Estimates for ideal, clean interfaces

| crystal | functional | ideal work of separation [J/m²] |
|---|---|---|
| Fm-3m Ni(100) on Cmcm NiB(111) | surrogate r2SCAN+rVV10 | 4.58 |
| trigonal SnS2(0001)/trigonal SnSe2(0001) interface | surrogate r2SCAN+rVV10 | 0.26 |